According to ML-r2SCAN meta-GGA, a neutral Ni vacancy defect in Hf₂MnNiGa₂ in #160 (Ni-rich growth conditions) has an E_f of 2.0 eV.
At the ML-r2SCAN meta-GGA level, a neutral Al vacancy in Ca4LaAl5GeIr6 in Amm2 (Al-rich) shows an E_f of 2.9 eV.
At the ML-r2SCAN meta-GGA level, a neutral N vacancy defect in ScSbN in #191 (N-rich growth conditions) shows an E_f of 2.9 eV.
At the ML-r2SCAN meta-GGA level, a neutral N vacancy defect in Ta₃N₂ in #12 (N-rich growth conditions) shows an E_f of 2.4 eV.
At the ML-r2SCAN meta-GGA level, a neutral Pt vacancy in WPt7 in P-6m2 (Pt-rich) shows an E_f of 0.6 eV.
According to ML-r2SCAN meta-GGA, a neutral N vacancy defect in Li₃Be₂NbN₄ in #15 (N-rich growth conditions) has an E_f of 4.2 eV.
According to ML-r2SCAN meta-GGA, a neutral Rh vacancy in RhInSb2 in C2/c (Rh-rich) has an E_f of 1.8 eV.
According to ML-r2SCAN meta-GGA, a neutral O vacancy in Lu24V2O41 in P222 (O-rich) has an E_f of 3.8 eV.
According to ML-r2SCAN meta-GGA, a neutral Sr vacancy in Sr3GaGe3 in C2/m (Sr-rich) has an E_f of 2.1 eV.
At the ML-r2SCAN meta-GGA level, a neutral In vacancy defect in Ca₄In₃Al in #229 (In-rich growth conditions) shows an E_f of 1.1 eV.
According to ML-r2SCAN meta-GGA, a neutral Mg vacancy defect in MgPtZnSn₂ in #129 (Mg-rich growth conditions) has an E_f of 1.2 eV.
At the ML-r2SCAN meta-GGA level, a neutral Ga vacancy defect in Ga₅Sb₃Te₃ in #150 (Ga-rich growth conditions) shows an E_f of 1.7 eV.
At the ML-r²SCAN+U level, a neutral La vacancy defect in LaNiSe₃ in #167 (La-rich growth conditions) shows an E_f of 7.2 eV.
According to ML-r2SCAN meta-GGA, a neutral Si vacancy in Y5SiSe4 in I4/m (Si-rich) has an E_f of 3.2 eV.
At the ML-r2SCAN meta-GGA level, a neutral Si vacancy defect in YCoSi in #62 (Si-rich growth conditions) shows an E_f of 3.4 eV.
At the ML-r2SCAN meta-GGA level, a neutral Zn vacancy defect in LaZn₃ in #59 (Zn-rich growth conditions) shows an E_f of 0.9 eV.
According to ML-r²SCAN+rVV10, a neutral S vacancy defect in CdIn₂Ga₂P₄S in #160 (S-rich growth conditions) has an E_f of 2.7 eV.
According to ML-r2SCAN meta-GGA, a neutral Ta vacancy defect in Ca₁₂Ta₆Sn in #204 (Ta-rich growth conditions) has an E_f of 1.1 eV.
At the ML-r2SCAN meta-GGA level, a neutral Ge vacancy defect in Sr₃Zr₃Zn₃Ge₄C₂ in #194 (Ge-rich growth conditions) shows an E_f of 2.7 eV.
At the ML-r²SCAN+rVV10 level, a neutral Ni vacancy defect in Ni₂AsTe in #187 (Ni-rich growth conditions) shows an E_f of 0.2 eV.
At the ML-r2SCAN meta-GGA level, a neutral Eu vacancy defect in EuRuZn in #62 (Eu-rich growth conditions) shows an E_f of 2.7 eV.
According to ML-r²SCAN+rVV10, a neutral Se vacancy defect in GeSbSe₃ in #19 (Se-rich growth conditions) has an E_f of 1.3 eV.
According to ML-r2SCAN meta-GGA, a neutral La vacancy in La4Y4Sc in I4/mmm (La-rich) has an E_f of 1.6 eV.
At the ML-r2SCAN meta-GGA level, a neutral O vacancy defect in Li₄Ge₉O₂₀ in #5 (O-rich growth conditions) shows an E_f of 3.3 eV.